Approximate values from a learned model (not simulated directly)

When CuIrZr2 (space group No. 11) is calculated with ML-r²SCAN+rVV10, the E_f is -0.62 eV per atom.

When aluminum incorporated on the tin sublattice (Al_Sn) in zinc orthostannate (Zn2SnO4) (space group No. 91) is calculated with ML-r²SCAN with HSE06 band edges (remark: further charges may be stable), the (0/+) defect level above the top of the valence band is 0.67 eV.

We ran ML-DFT (r2SCAN) on TiTaVSn (space group F-43m) and found that its bulk modulus B is 145 GPa.

When non-crystalline Si0.67Al0.18B0.11Bi0.04O1.835 is calculated with ML-r²SCAN with HSE06's shift (remark: a learned potential made the glass; this method failed a lab check), the predicted Tauc band gap is 5.73 eV.

When non-crystalline Si0.63Na0.2Li0.17O1.445 is calculated with ML-r²SCAN with HSE06's shift (remark: a learned potential made the glass; this method failed a lab check), the predicted Tauc band gap is 6.19 eV.

When PdN2O2F4 (space group No. 59) is calculated with ML-r²SCAN+rVV10, the E_f is -0.77 eV per atom.

We ran ML-r²SCAN, from the Fermi surface on Pb2Mo3Co3Ga18Sc2 (space group No. 63) and found that its mean plasma frequency is 2.32 eV.

When In2S5 (space group No. 14) is calculated with ML-r²SCAN+rVV10, the effective mass (holes) is 1.74 mₑ.

When an In4Ba5As4Te5(010) slab (space group No. 44) is calculated with ML-r²SCAN+rVV10, the surface energy per unit area is 0.51 J/m2.

We ran ML-DFT (r2SCAN) on PdTiHf (space group No. 63) and found that its bulk modulus B is 146 GPa.

When a Ga8Al4Nb3Hf(11-1) slab (space group No. 13) is calculated with ML-DFT (r2SCAN), the vacuum work function is 4.27 eV.

We ran ML-DFT (r2SCAN) on FeRh4Zn2Ga (space group P4/mmm) and found that its plasma frequency is 4.74 eV.

We ran ML-DFT (r2SCAN) on the neutral molybdenum vacancy (V_Mo) in CrMo15W16 (space group No. 71) (Mo-rich) and found that its formation energy is 3.00 eV.

When monolayer InSe supported on Ti3C2Cl2 is calculated with ML-r²SCAN+rVV10 with HSE06 band edges (remark: this method failed a lab check), the barrier height ΦBn is 0.56 eV.

We ran ML-r²SCAN+rVV10 on MgSr2SbAs (space group No. 36) and found that its effective mass (holes) is 0.58 mₑ.

When LiYO2 (space group Pnma) is calculated with ML-DFT (r2SCAN), the effective mass (holes) is 2.52 mₑ.